# Estimates from a network trained on simulations for known or invented materials (not simulated directly)

With ML-DFT-r2SCAN, we obtain for AuMgSr6 in No. 139 a formation energy of -0.19 eV per atom.
Calculations on Ag(100) deposited on Bi2Te3(0001) with ML-r²SCAN+rVV10 with HSE06 band edges (remark: this method failed a lab check) yield an electron barrier of -0.85 eV.
With ML-DFT-r2SCAN, we obtain for the neutral V_Al defect in AlCu3Li2 in No. 194 (Al-rich limit) a formation energy of 2.12 eV.
Calculations on Li4Cd2P2Se in P-3m1 with ML-r²SCAN+D4 yield a formation energy of -0.81 eV per atom.
With ML-r²SCAN+rVV10, we obtain for Pb2ZrTiO6(110) [perovskite (100)] deposited on NiMnSb(100) (remark: this method failed a lab check) a work of separation of 2.12 J/m².
Calculations on amorphous Ge25Te75 with ML-r²SCAN+D3 (remark: a learned potential made the glass) yield a formation energy of 0.08 eV/atom.
With ML-r²SCAN+rVV10, we obtain for amorphous P50Se31Te19 (remark: a learned potential made the glass) a formation energy of 0.09 eV/atom.
With ML-r²SCAN+rVV10, we obtain for amorphous Nb2O5-TiO2-Ta2O5 (molar ratio 58:31.9:10.1) (remark: a learned potential made the glass) a Young's modulus of 77 GPa.